- calcium manganese germanide (CaMnGe3) (No. 107): ML-r2SCAN longitudinal sound speed 4.3 km/s
- intermetallic BaRhAl5 (No. 123): ML-r2SCAN longitudinal sound speed 5.6 km/s
- strontium magnesium iron nitride (Sr8Mg2FeN8) (No. 12): ML-r2SCAN longitudinal sound speed 5.1 km/s
- UAg2Ge6Te3Se9 (No. 166): ML-r2SCAN+rVV10 longitudinal sound speed 3.3 km/s
- intermetallic InMnRh4Zn2 (No. 123): ML-r2SCAN longitudinal sound speed 5.3 km/s
- barium strontium oxide (Ba4SrO4) (No. 107): ML-r2SCAN longitudinal sound speed 4.0 km/s
- RaCo4AlO7 (P1): ML-r2SCAN+U longitudinal sound speed 5.2 km/s
- Cu3Ag5Ru12Pt2Au18 (No. 1): ML-r2SCAN longitudinal sound speed 3.9 km/s
- Cs2MoO2Se2 (No. 15): ML-r2SCAN+rVV10 longitudinal sound speed 2.4 km/s
- La3GaSn4Te6 (P6/mmm): ML-r2SCAN+rVV10 longitudinal sound speed 3.4 km/s
- barium metavanadate (BaV2O6) (No. 15): ML-r2SCAN+U longitudinal sound speed 3.9 km/s
- Ti3SbO (No. 63): ML-r2SCAN longitudinal sound speed 5.8 km/s
- MgAl2Te2S2 (No. 166): ML-r2SCAN+rVV10 longitudinal sound speed 4.0 km/s
- Ti4Ni4Au7 (I4/mmm): ML-r2SCAN longitudinal sound speed 4.3 km/s
- Cu6GeNbS8 (No. 186): ML-r2SCAN longitudinal sound speed 4.8 km/s
- GdCo2P2C (No. 139): ML-r2SCAN longitudinal sound speed 6.5 km/s
- tetragonal titanium beryllide: ML-r2SCAN longitudinal sound speed 10.2 km/s
- scandium ruthenium silicide (Sc4RuSi12) (No. 136): ML-r2SCAN longitudinal sound speed 7.5 km/s
- intermetallic Mg5In2Sn (No. 71): ML-r2SCAN longitudinal sound speed 4.2 km/s
- Ca2DyInAg3Au4 (No. 216): ML-r2SCAN longitudinal sound speed 3.2 km/s
- Sc5Zn2Cd3Pd2Au8 (No. 38): ML-r2SCAN longitudinal sound speed 3.8 km/s
- strontium iridium rhodium antimonide (SrIrRhSb2) (No. 129): ML-r2SCAN longitudinal sound speed 4.1 km/s
- Ca2Ir2Cu (Immm): ML-r2SCAN longitudinal sound speed 4.2 km/s
- copper chromium sulfide (Cu3CrS4) (No. 35): ML-r2SCAN longitudinal sound speed 4.5 km/s
- magnesium hexafluorotitanate (MgTiF6) (No. 148): ML-r2SCAN longitudinal sound speed 4.6 km/s
- ordered Mg0.25Zn0.75S (No. 156): ML-r2SCAN+rVV10 longitudinal sound speed 5.6 km/s
- Cu4Pt2Nb3 (C2/m): ML-r2SCAN longitudinal sound speed 5.0 km/s
- GeV8 (No. 139): ML-r2SCAN longitudinal sound speed 6.3 km/s
- intermetallic Pt6Bi5In (No. 71): ML-r2SCAN longitudinal sound speed 3.2 km/s
- beryllium aluminum telluride (BeAl2Te4) (No. 121): ML-r2SCAN+rVV10 longitudinal sound speed 3.9 km/s
- Ba10GaFe3Co6Sn (No. 139): ML-r2SCAN longitudinal sound speed 2.9 km/s
- Hf6Zr5Sc3Si6Ge6 (No. 156): ML-r2SCAN longitudinal sound speed 5.5 km/s